Machine-learning estimates, not calculations

estimated r2SCAN+rVV10 gives GaP(110) with a K2Se(110) overlayer a work of separation of 0.7 J/m².

estimated r2SCAN+rVV10 gives I4/mcm Ta5Ge3(110) on P21/m HfSe3(001) (remark: this method failed a lab check: work of separation) a work of separation of 1.9 J/m².

estimated r2SCAN+rVV10 gives Fm-3m Cu(110) on Pm-3m TbHg(110) a work of separation of 2.8 J/m².

estimated r2SCAN+rVV10 gives NdAlO3(10-14) with a CsBr(110) overlayer a work of separation of 0.5 J/m².

estimated r2SCAN+rVV10 predicts that Ta5Ge3(110) with a VH2(111) overlayer has a work of separation of 3.4 J/m².

estimated r2SCAN+rVV10 predicts that In(101) with a Zr5Al3C(10-10) overlayer has a work of separation of 2.2 J/m².

estimated r2SCAN+rVV10 predicts that KBr(100) with a MgSiN2(100) overlayer has a work of separation of 0.4 J/m².

estimated r2SCAN+rVV10 predicts that Ni3B(010) with an YNi2(111) overlayer has a work of separation of 4.3 J/m².

estimated r2SCAN+rVV10 gives Ni3C(01-12) with a Bi(01-15) overlayer a work of separation of 2.4 J/m².

estimated r2SCAN+rVV10 gives Ti5Al2C3(0001) with a CoSi(111) overlayer a work of separation of 5 J/m².

estimated r2SCAN+rVV10 gives CdCl2(0001) with a Hf2Te(100) overlayer (remark: this method failed a lab check: work of separation) a work of separation of 0.4 J/m².

estimated r2SCAN+rVV10 gives Ca4P2O(001) with a bcc W(110) overlayer (remark: this method failed a lab check: work of separation) a work of separation of 1.5 J/m².

estimated r2SCAN+rVV10 predicts that P63/mmc Zr(10-11) on Pbcn Mo2C(111) has a work of separation of 4.5 J/m².

estimated r2SCAN+rVV10 predicts that Cu2CdSiTe4(103) with a Co2Al9(101) overlayer (remark: this method failed a lab check: work of separation) has a work of separation of 1.3 J/m².

estimated r2SCAN+rVV10 predicts that Co(0001) bonded to rhenium diboride-type ReB2(10−10) (remark: this method has passed no lab check, and failed one on pairs that react) has a work of separation of 4.6 J/m².

estimated r2SCAN+rVV10 predicts that InGaN2(010) [wurtzite (10-10)] with an YbPd(111) overlayer (remark: this method failed a lab check: work of separation) has a work of separation of 2.4 J/m².

estimated r2SCAN+rVV10 predicts that CuPd(110) bonded to TaN(10−11) (ε-TaN type) (remark: this method has passed no lab check, and failed one on pairs that react) has a work of separation of 3.2 J/m².

estimated r2SCAN+rVV10 gives AlB2-type YSi2(10-11) with a Ni2Si(100) overlayer a work of separation of 3.1 J/m².

estimated r2SCAN+rVV10 gives CeO2(110) with a Ti2GaN(0001) overlayer (remark: this method failed a lab check: work of separation) a work of separation of 3.4 J/m².

estimated r2SCAN+rVV10 gives Pm-3m ZrRh3(111) on P63/mmc Mg(0001) a work of separation of 3 J/m².

estimated r2SCAN+rVV10 gives In(101) on LiTaO3(11−20) (lithium niobate structure) (remark: this method failed a lab check: a work of adhesion's change between two substrates) a work of separation of 0.6 J/m².

estimated r2SCAN+rVV10 predicts that Fm-3m Ag(100) on Cmc21 BaZnF4(010) (remark: this method failed a lab check: work of separation) has a work of separation of 0.5 J/m².

estimated r2SCAN+rVV10 gives CoSi2(110) with a Nb2AlC(0001) overlayer a work of separation of 5.1 J/m².

estimated r2SCAN+rVV10 gives hexagonal CdS(10-10) with a Pt3Te4(0001) overlayer (remark: this method failed a lab check: work of separation) a work of separation of 0.5 J/m².